{"formula": "Er₃Al₅O₁₂ garnet", "xc": "ML-r²SCAN", "conduction-band effective mass [m_e]": 0.9}
{"formula": "CsTlTe", "sg": "C222", "xc": "ML-r2SCAN+rVV10", "conduction-band effective mass [m_e]": 0.5}
{"formula": "apatite-type Ba₅(PO₄)₃Cl", "xc": "ML-r²SCAN", "conduction-band effective mass [m_e]": 0.5}
{"formula": "Zn5Cd5Te8Se2", "sg": "I-4", "xc": "ML-r2SCAN, without spin-orbit coupling, over all directions", "conduction-band effective mass [m_e]": 0.11}
{"formula": "Ca3 O4 V1", "sg": "Cmmm", "xc": "ML-r2SCAN+U", "conduction-band effective mass [m_e]": 0.9}
{"formula": "Hf1 O12 Tl2 U3", "sg": "R3̄m", "xc": "ML-r²SCAN", "conduction-band effective mass [m_e]": 26}
{"formula": "Ca2 La1 O6 Ta1", "sg": "P1̄", "xc": "ML-r²SCAN", "conduction-band effective mass [m_e]": 1.2}
{"formula": "Ca1 La4 O8", "sg": "P1", "xc": "ML-r²SCAN", "conduction-band effective mass [m_e]": 3}
{"formula": "Mo1 O9 Sn2 Zn3", "sg": "C2/m", "xc": "ML-r2SCAN+U", "conduction-band effective mass [m_e]": 0.8}
{"formula": "Co1 Cu7 O32 W8", "sg": "P1", "xc": "ML-r²SCAN", "conduction-band effective mass [m_e]": 10}
{"formula": "Pb2 S6 Si1", "sg": "Pm", "xc": "ML-r²SCAN", "conduction-band effective mass [m_e]": 0.5}
{"formula": "Cd9 Ge2 Na3 Rb3 S14", "sg": "P2₁", "xc": "ML-r2SCAN+rVV10", "conduction-band effective mass [m_e]": 0.5}
{"formula": "Cu2 Mg4 Mo2 O15 Rb1", "sg": "P1̄", "xc": "ML-r²SCAN", "conduction-band effective mass [m_e]": 14}
{"formula": "Ca2 P2 Ra1 Se1 Sr1", "sg": "P2₁", "xc": "ML-r2SCAN+rVV10", "conduction-band effective mass [m_e]": 0.5}
{"formula": "Bi1 F1 O3 Te1", "sg": "Pca2₁", "xc": "ML-r²SCAN", "conduction-band effective mass [m_e]": 1.2}
{"formula": "I4 Na2 Sr1", "sg": "C2/m", "xc": "ML-r2SCAN+rVV10", "conduction-band effective mass [m_e]": 0.5}
{"formula": "Na2NpI6", "sg": "R-3", "xc": "ML-r2SCAN+rVV10", "conduction-band effective mass [m_e]": 15}
{"formula": "Ca3 Sb4 Zn3", "sg": "I4̄3d", "xc": "ML-r²SCAN", "conduction-band effective mass [m_e]": 0.3}
{"formula": "Br1 Ca7 O11 Sb1 Zr3", "sg": "P2₁/m", "xc": "ML-r²SCAN", "conduction-band effective mass [m_e]": 0.8}
{"formula": "Bi16 Mo1 O48 Sc15", "sg": "R3", "xc": "ML-r²SCAN", "conduction-band effective mass [m_e]": 1.1}
{"formula": "As1 Be1 K1", "sg": "Pnma", "xc": "ML-HSE06 with spin-orbit coupling where it matters, over all directions", "conduction-band effective mass [m_e]": 0.8}
{"formula": "Cl6 Hg1 Mn1 Rb2", "sg": "Fm3̄m", "xc": "ML-r2SCAN+U+rVV10", "conduction-band effective mass [m_e]": 0.3}
{"formula": "Ba2 Cu1 O5 Sc1", "sg": "P1̄", "xc": "ML-r2SCAN+U", "conduction-band effective mass [m_e]": 4}
{"formula": "As6 Ba2 In1 S17 Sc3", "sg": "R3̄", "xc": "ML-r2SCAN+rVV10", "conduction-band effective mass [m_e]": 1.1}